Within ML-r2SCAN with HSE06's shift, amorphous Ta-La-Nb-Bi-O (cation ratio Ta:La:Nb:Bi = 41:27:19:13) (remark: a learned potential made the glass; this method failed a lab check) is found to have an estimated Tauc-plot optical bandgap of 4.36 eV.

Within ML-DFT (r2SCAN), the (10-14) surface of Fr4HgSb2 (space group R-3m) is found to have a surface energy γ of 0.15 J/m².